Rough figures, taken from calculations and perturbed at random.

The entry for the Zr-P pair (ZrSi–PSi) in alpha-quartz silica (#154) records the approximate HSE06 metastable (+/0) level's depth below the conduction band minimum as about 1.5 eV.
In the approximate HSE06 description of the H-S pair (Hᵢ–S(P)) in GaP (gallium phosphide), the metastable (2+/+) level's depth below the conduction band minimum is about 1.2 eV.
At the approximate HSE06 level, the metastable (0/−) level's depth below the conduction band minimum for the H-vacancy pair (Hᵢ–V(O)) in corundum (alumina) is about 0.85 eV.
For the F-Sr pair (Fᵢ–Sr(Hf)) in baddeleyite-type hafnium oxide (remark: Sr_Hf–F_i can rearrange into a lower defect), we find the approximate HSE06 metastable (2−/3−) level's depth below the conduction band minimum to be about 3.90 eV.
The metastable (0/−) level's depth below the conduction band minimum for the O-Si pair (Oᵢ–Si(Y)) in cubic yttrium oxide (#206) (remark: the host may rearrange around Si_Y–O_i(0)), according to approximate HSE06, is about 4.5 eV.
